# Machine-learning estimates for materials that may not exist

Calculations on a crystalline Re₃VC₄/amorphous ZrO₂ gate stack with ML-r2SCAN (remark: a learned potential made the glass; this method failed a lab check) yield an effective work function of 4.28 eV.
With ML-r2SCAN, we obtain for the (40-1) surface of Ti4Mo3 [C2/m] a work function of 3.93 eV.
Calculations on the (111) face of cubic Cs₉Rb₂NaAg₄Au₈ [Pm3̄m] (from the bulk band edges) with ML-HSE06 yield an ionization potential of 2.52 eV.
Calculations on the (0001) face of trigonal YZnSbPdPt₂ [P3̄m1] with an ML model of the study of adsorption in HSE06 (starting from r2SCAN's structures) yield an adsorption energy of CO by HSE06 of -0.97 eV.
With ML-HSE06, we obtain for monoclinic Sc₂Cr₂Sb₃N₃ [C2/m] a predicted band gap of 0.00 eV.
With ML-r2SCAN, we obtain for monoclinic Ag₄CdGa₂TiO₈ [C2/m] a bulk modulus of 141 GPa.
With ML-r2SCAN+rVV10, we obtain for tetragonal BiAsF₁₀ [I4₁/a] (remark: without LO-TO splitting) a top optical phonon of 763 cm⁻¹.
Calculations on Al3InGa3Ni2 [Imm2] with ML-PBEsol yield a shear modulus of 43.3 GPa.
Calculations on Cu2TiC2 [R3m] with ML-r2SCAN yield an energy of formation of -0.10 eV per atom.
With ML-HSE06, we obtain for K3Gd2Br9 [R-3c] an electronic permittivity of 2.97.
With ML-r2SCAN+D3, we obtain for Te₃₇Si₃₅Ge₂₂S₆ glass (remark: a learned potential made the glass) a predicted gap without tail states of 1.23 eV.
With ML-r2SCAN, we obtain for monoclinic H₂₅C₃₂N₅O₅ [Pc] a mean lattice thermal conductivity with one isotope of each element at 300 K by the Boltzmann equation in r2SCAN of 1.54 W/(m K).
Calculations on tetragonal HfTaNb₂S₂ [P4mm] with ML-r2SCAN+D3 yield an energy of formation of -0.91 eV per atom.
With ML-r2SCAN with HSE06 band edges, we obtain for Na on O's site in Na12Zr4Ti2Ge9O36 [C2/c] (in the growth that favours it most) (remark: further charges may be stable) a formation energy with Fermi level in mid gap of 0.64 eV.
Calculations on the (122) face of orthorhombic NaBiTi₂O₆ [Amm2] with ML-r2SCAN yield an ionization potential of 6.21 eV.
With ML-RPBE, we obtain for the (100) surface of PdNiSe [P213] an adsorption energy of O by RPBE of 1.79 eV.
With ML-r2SCAN, we obtain for the (001) surface of ZrTiNi6Ge3Pt15 [Cmmm] a work function of 4.95 eV.
With ML-r2SCAN+rVV10, we obtain for Cmc21 Rb2S3(110) on I41/a SrWO4(001), fit 4 (remark: this method failed a lab check) a work of separation of 0.35 J/m².
With ML-HSE06 with spin–orbit coupling, we obtain for In0.25Al0.75N/AlN on AlAs(10−10) (remark: this method failed a lab check) a hole barrier from the first layer into the second of 0.41 eV.
With ML-r2SCAN, we obtain for tetragonal YNi₂GeP [I4mm] a predicted band gap of 0.00 eV.
With ML-r2SCAN, we obtain for tetragonal Ti₃WIn₂ [P4/mmm] a predicted band gap of 0.00 eV.
With ML-RPBE, we obtain for the (010) face of orthorhombic YTa₂Si₆ [Cmcm] an adsorption energy of H by RPBE of -0.19 eV.
With ML-HSE06, we obtain for monoclinic Rb₃Au₃Cl₈ [C2/c] a predicted band gap of 1.07 eV.
Calculations on monoclinic KPaAl₂AsP₃ [C2/c] with ML-r2SCAN+rVV10 yield a bulk modulus of 46.0 GPa.
Calculations on rhombohedral RbIn₇ [R3̄m] with ML-r2SCAN yield a shear modulus of 10.3 GPa.
Calculations on hexagonal NbPdAl [P6₃/mmc] with ML-r2SCAN yield a plasma frequency of 5.28 eV.
With ML-r2SCAN+rVV10, we obtain for bilayer FeBr3 (remark: this method failed a lab check) a work of separation of 0.202 J/m².
With ML-r2SCAN+rVV10, we obtain for cubic Cs₂PbCdBr₆ [Fm3̄m] a mean electron mass of 0.29 electron masses.
Calculations on a tetragonal Cs₂HgO₂(001)/cubic Si(110) junction with ML-r2SCAN+rVV10 (remark: this method failed a lab check) yield a work of separation of 0.31 J/m².
With ML-r2SCAN, we obtain for PdSi on an AlSb(110) substrate an interface energy of 0.44 J/m².
With an ML model of a dielectric-dependent hybrid with spin–orbit coupling, we obtain for the interface of LaInO₃ with PbHfₓTi₁₋ₓO₃ (x = 0.5) grown on YInO₃(001) (remark: this method failed a lab check) an electron barrier from the first layer into the second of -1.00 eV.
Calculations on monoclinic Li₂Er₃TcAgCl₁₄ [C2/m] with ML-HSE06 with spin-orbit coupling (remark: 4f levels left out) yield a predicted band gap of 2.74 eV.